* platinum(001)/tugarinovite-type tungsten dioxide (100) interface: ML-r2SCAN+rVV10 (remark: this method failed a lab check) work of interfacial separation per unit area 2.2 J m⁻²
* aluminum(001)/ilmenite-type zinc metatitanate (0001) interface: ML-r2SCAN+rVV10 (remark: this method failed a lab check) work of interfacial separation per unit area 1.2 J m⁻²
* platinum(001)/orthorhombic perovskite-type sodium tantalate (001) interface: ML-r2SCAN+rVV10 (remark: this method failed a lab check) work of interfacial separation per unit area 1.2 J m⁻²
* CuZn(110)/C-terminated ζ-Fe2N-type ditungsten carbide (110) interface: ML-r2SCAN+rVV10 (remark: this method failed a lab check) work of interfacial separation per unit area 2.5 J m⁻²
* NiAl(110) on MoN-ended MoN(11−20) (δ-MoN structure): ML-r2SCAN+rVV10 (remark: this method failed a lab check) work of interfacial separation per unit area 3.0 J m⁻²
* K(110) on Sr-ended SrVO3(001) (cubic perovskite structure): ML-r2SCAN+rVV10 (remark: this method failed a lab check) work of interfacial separation per unit area 0.4 J m⁻²
* copper(001)/β-NaFeO2-type magnesium silicon nitride (010) interface: ML-r2SCAN+rVV10 (remark: this method failed a lab check) work of interfacial separation per unit area 1.7 J m⁻²
* rhodium(111)/scheelite-type hafnium germanate (001) interface: ML-r2SCAN+rVV10 (remark: this method failed a lab check) work of interfacial separation per unit area 1.3 J m⁻²
* RuAl(110) on LaPO4(010) (monazite structure): ML-r2SCAN+rVV10 (remark: this method failed a lab check) work of interfacial separation per unit area 0.7 J m⁻²
* iridium(001)/MoSi-terminated A15-type trimolybdenum silicide (001) interface: ML-r2SCAN+rVV10 (remark: this method failed a lab check) work of interfacial separation per unit area 5.4 J m⁻²
* platinum(001)/rock salt-type niobium carbide (110) interface: ML-r2SCAN+rVV10 (remark: this method failed a lab check) work of interfacial separation per unit area 4.7 J m⁻²
* scandium(0001)/Sr-terminated orthorhombic perovskite-type strontium hafnate (010) interface: ML-r2SCAN+rVV10 (remark: this method failed a lab check) work of interfacial separation per unit area 1.5 J m⁻²
* yttrium(0001)/alumina(0001) (corundum type) interface: ML-r2SCAN+rVV10 (remark: this method failed a lab check) work of interfacial separation per unit area 1.9 J m⁻²
* bismuth(0001)/B-terminated aluminium diboride-type yttrium diboride (0001) interface: ML-r2SCAN+rVV10 (remark: this method failed a lab check) work of interfacial separation per unit area 1.6 J m⁻²
* Pt(111) on Mg-ended KMgF3(001) (cubic perovskite structure): ML-r2SCAN+rVV10 (remark: this method failed a lab check) work of interfacial separation per unit area 0.6 J m⁻²
* Cu3Au(111)/N-terminated ε-Fe2N-type ditantalum nitride (0001) interface: ML-r2SCAN+rVV10 (remark: this method failed a lab check) work of interfacial separation per unit area 1.7 J m⁻²
* palladium(001)/delafossite-type PtCoO2(11−20) interface: ML-r2SCAN+rVV10 (remark: this method failed a lab check) work of interfacial separation per unit area 2.5 J m⁻²
* copper(001)/CrB-type yttrium monosilicide (111) interface: ML-r2SCAN+rVV10 (remark: this method failed a lab check) work of interfacial separation per unit area 2.6 J m⁻²
* titanium aluminide (101)/bixbyite-type yttrium oxide (110) interface: ML-r2SCAN+rVV10 (remark: this method failed a lab check) work of interfacial separation per unit area 1.5 J m⁻²
* K(110) on IrSi(011) (MnP structure): ML-r2SCAN+rVV10 (remark: this method failed a lab check) work of interfacial separation per unit area 1.5 J m⁻²
* Al(111) on BaO(110) (rock salt structure): ML-r2SCAN+rVV10 (remark: this method failed a lab check) work of interfacial separation per unit area 1.4 J m⁻²
* rhodium(111)/wolframite-type zinc tungstate (010) interface: ML-r2SCAN+rVV10 (remark: this method failed a lab check) work of interfacial separation per unit area 1.2 J m⁻²
* barium(110)/C40-type niobium disilicide (0001) interface: ML-r2SCAN+rVV10 (remark: this method failed a lab check) work of interfacial separation per unit area 1.7 J m⁻²
* Bi(0001) on CaO(001) (rock salt structure): ML-r2SCAN+rVV10 (remark: this method failed a lab check) work of interfacial separation per unit area 0.3 J m⁻²